Estimated by a model fitted to DFT

- Pnnm Pd2B(110) on P-4m2 Ga2AsP(100) [zincblende (110)]: ML-estimated r2SCAN+rVV10 (remark: this method failed a lab check: work of separation) ideal work of separation (W_sep) 1.5 J/m^2
- P-6m2 NbN(10-10) on C2/m CuNbO3(021): ML-estimated r2SCAN+rVV10 (remark: this method failed a lab check: work of separation) ideal work of separation (W_sep) 1.1 J/m^2
- hexagonal molybdenum phosphide (10-11)/cubic silver (111) junction: ML-estimated r2SCAN+rVV10 ideal work of separation (W_sep) 2.4 J/m^2
- Cu(111) on Mo2C(101) (ζ-Fe2N structure): ML-estimated r2SCAN+rVV10 (remark: this method has passed no lab check, and failed one on pairs that react) separation work 3.3 J/m^2
- Pm-3m HoTl(100) on Immm V3B4(001): ML-estimated r2SCAN+rVV10 ideal work of separation (W_sep) 3.5 J/m^2
- orthorhombic hafnium pentatelluride (010)/cubic strontium fluoride (111) junction: ML-estimated r2SCAN+rVV10 (remark: this method failed a lab check: work of separation) ideal work of separation (W_sep) 0.2 J/m^2
- C2/c MgGeO3(110) on Fm-3m BaF2(111): ML-estimated r2SCAN+rVV10 ideal work of separation (W_sep) 0.8 J/m^2
- platinum (001) deposited on Mg-terminated magnesium diboride (0001): ML-estimated r2SCAN+rVV10 (remark: this method has passed no lab check, and failed one on pairs that react) separation work 4.8 J/m^2